Learned estimates of DFT results for possibly hypothetical materials (not first-principles results)

BaY2Si3 (P-3m1); ML-r²SCAN; absorption of a small sphere in water (400 to 700 nm): 15.4 μm²/μm³
FeIn25O39 (P1); ML-r²SCAN+U shifted to the HSE06 gap; predicted onset above band gap: 1.072 eV
AgSe2TeY4 (P2/m); ML-r²SCAN+rVV10; reflectance (650 nm): 46.2 %
AgOSSc (R-3m); ML-r²SCAN+SOC; conduction spin splitting coefficient α: 0.0000 eV Å
TiCu4As2Sb2 (Amm2); ML-r²SCAN+rVV10; cohesive energy: 3.86 eV/atom
Au17Ti2 (R-3m); ML-r²SCAN; permittivity at 633 nm (ε1): -9.3
Nb2O6Sn (R3m); ML-r²SCAN; predicted least direct gap with spin-orbit coupling: 2.46 eV
O3Ta2 (C2/c); ML-r²SCAN; vibrational free energy (298 K): 42 meV/atom
BiMg2MnO6 (P-1); ML-HSE; lead of parallel spins over the best other order: -6 meV per magnetic atom
Pb2Bi2Se5 (P-3m1); ML-r²SCAN; refractive index: 4.07
Al2N4TiZn (P2_1); ML-r²SCAN; widest phonon gap: 17 cm-1
Ge2Ti2W (P4/mbm); ML-r²SCAN; rms Fermi velocity: 3.55 ×10⁵ m/s